{"formula": "amorphous Ge21Sb25Te23Se31", "xc": "ML-r²SCAN+D3", "remark": "a learned potential made the glass", "estimated E_g excluding tail states [eV]": 1.18}
{"formula": "(210)-oriented BeMgS₂ surface", "sg": "Pna2₁", "xc": "ML-r²SCAN+rVV10", "IP [eV]": 6.74}
{"formula": "SrZr₀.₂₅Hf₀.₇₅O₃/NaTaO₃ heterostructure, coherently strained to (001)-oriented CaHfO₃", "xc": "an ML model of a dielectric-dependent hybrid with spin–orbit coupling", "remark": "this method failed a lab check", "valence band offset of SrZr₀.₂₅Hf₀.₇₅O₃ with respect to NaTaO₃ [eV]": -0.30}
{"formula": "GaSiGe2N5", "sg": "Pccm", "case": "(102) surface", "xc": "ML-DFT (r2SCAN)", "IP [eV]": 5.74}
{"formula": "Ta₄Hf₂C₃As₃", "sg": "C2/c", "xc": "ML-DFT (r2SCAN)", "modulus of elasticity in shear [GPa]": 138}
{"formula": "a-AlSiOxNy (Al:Si = 61:39, O:N = 90:10)", "xc": "ML-r²SCAN+rVV10", "remark": "a learned potential made the glass", "E_form [eV atom⁻¹]": -2.87}
{"formula": "Ni(111) on SiC(110) (zinc blende structure)", "xc": "ML-r²SCAN+rVV10 with HSE06 band edges", "n-type barrier height [eV]": 0.69}
{"formula": "Cr₃Ba₂O₈", "sg": "P-1", "xc": "ML-r²SCAN+U", "remark": "without LO-TO splitting", "top zone-centre optical mode [cm⁻¹]": 695}
{"formula": "a-Hf₀.₆₅Nb₀.₁₂Si₀.₁₂Al₀.₁₁O₂.₀₀₅", "xc": "ML-r²SCAN+rVV10", "remark": "a learned potential made the glass", "elastic modulus [GPa]": 128}
{"formula": "Bi₂NiYb", "sg": "P4/nmm", "xc": "ML-DFT (r2SCAN)", "E_form [eV atom⁻¹]": -0.45}
{"formula": "CuAu(101)–orthorhombic perovskite-type LaGaO₃(010) interface", "xc": "ML-r²SCAN+rVV10 with HSE06 band edges", "n-type barrier height [eV]": 3.16}
{"formula": "Cr₂AgO₆", "sg": "P-1", "xc": "ML-r²SCAN+U", "average electron effective mass [m0]": 4.8}